Estimated by a model fitted to DFT

Crystal; Space group; System; Theory; Remark; Result
wurtzite GaN; P63mc; Hf on Ga's site next to Li on Ga's site; estimated HSE06; -; binding energy (positive if they attract) (Fermi level at the conduction band's bottom) 1.19 eV
bixbyite In2O3; -; (Li_i + B_In) complex; ML-HSE06; -; binding energy (positive if they attract) (between neutral defects) 0.59 eV
monoclinic ZrO2; P21/c; Al on Zr's site next to interstitial N; ML-HSE06; shallow levels aren't counted; transition level above valence band (+2/+1) 1.67 eV
SiGe; F-43m; Ru migration by the interstitial mechanism, ordered zinc-blende, charge +2; ML-predicted HSE06; -; migration barrier 1.4 eV
hexagonal BN; -; (Co_i + F_N) complex; estimated HSE06; shallow levels aren't counted; transition level above valence band (+1/0) 3.05 eV
cubic CaF2; -; (V_Ca + P_Ca) complex; estimated HSE06; -; binding energy (positive if they attract) (between neutral defects) 7.78 eV
HfO2; Pca21; Ru migration by the interstitial mechanism, polar orthorhombic, charge 0; estimated HSE06; -; migration barrier 1.92 eV
Cu2O; No. 224; W_i migration, cuprite, 1+ charge state; ML-estimated r²SCAN; -; migration barrier 0.76 eV